Crystal & Method & Remark & Reversible work of separation per unit interface area [J m⁻²] \\
\hline
bilayer CaCl2O4 & ML-r²SCAN+rVV10 & this method failed a lab check & 0.309 \\
bilayer HfBr2 & ML-r²SCAN+rVV10 & this method failed a lab check & 0.255 \\
Zr$_5$As$_2$S$_4$ bilayer & ML-r²SCAN+rVV10 & this method failed a lab check & 0.378 \\
NiS bilayer & ML-r²SCAN+rVV10 & this method failed a lab check & 0.454 \\
AuBr bilayer & ML-r²SCAN+rVV10 & this method failed a lab check & 0.255 \\
Bi$_2$Te$_2$S bilayer & ML-r²SCAN+rVV10 & this method failed a lab check & 0.289 \\
Mg$_2$Ga$_2$Se$_5$ bilayer & ML-r²SCAN+rVV10 & this method failed a lab check & 0.250 \\
YBr$_3$ bilayer & ML-r²SCAN+rVV10 & this method failed a lab check & 0.160 \\
CuGaP$_2$Se$_6$ bilayer & ML-r²SCAN+rVV10 & this method failed a lab check & 0.279 \\
bilayer TiNBr & ML-r²SCAN+rVV10 & this method failed a lab check & 0.245 \\
Zr$_5$P$_2$S$_4$ bilayer & ML-r²SCAN+rVV10 & this method failed a lab check & 0.374 \\
bilayer Nb2CoS6 & ML-r²SCAN+rVV10 & this method failed a lab check & 0.359 \\
LaHBr$_2$ bilayer & ML-r²SCAN+rVV10 & this method failed a lab check & 0.212 \\
YGaI bilayer & ML-r²SCAN+rVV10 & this method failed a lab check & 0.236 \\
Mg$_3$Ge$_2$O$_5$(OH)$_4$ bilayer & ML-r²SCAN+rVV10 & this method failed a lab check & 0.348 \\
FePSe$_3$ bilayer & ML-r²SCAN+rVV10 & this method failed a lab check & 0.276 \\
TiSiTe bilayer & ML-r²SCAN+rVV10 & this method failed a lab check & 0.459 \\
Re$_3$Se$_4$Cl bilayer & ML-r²SCAN+rVV10 & this method failed a lab check & 0.339 \\
bilayer PbCr2Te4 & ML-r²SCAN+rVV10 & this method failed a lab check & 0.395 \\
bilayer LiReO2F4 & ML-r²SCAN+rVV10 & this method failed a lab check & 0.296 \\
two-layer RuBr$_3$ (bulk space group 151) & ML-r²SCAN+rVV10 & this method failed a lab check & 0.230 \\
TaAl$_2$S$_3$ bilayer & ML-r²SCAN+rVV10 & this method failed a lab check & 0.300 \\
NaRu$_2$O$_4$(OH) bilayer & ML-r²SCAN+rVV10 & this method failed a lab check & 0.652 \\
AcSe$_3$ bilayer & ML-r²SCAN+rVV10 & this method failed a lab check & 0.324 \\